These calculated values have been blurred a little, so none is exact

o-hafnium oxide in Pca21, No. 29, nearest-neighbor N_O–F_O pair; approximate HSE; association energy for F_O^+ + N_O^- ⇌ (F_O-N_O)^0 (positive = bound): 0.47 eV
wurtzite GaN in P63mc, Mn on Ga's site next to Si on Ga's site; approximate HSE; association energy for Mn_Ga^0 + Si_Ga^+ ⇌ (Mn_Ga-Si_Ga)^+ (positive = bound): -0.05 eV